compound, space group, method, resistivity ρ at 300 K [μΩ-cm]
SnTi2Hf3B8, P-6m2, ML-PBEsol, 9.7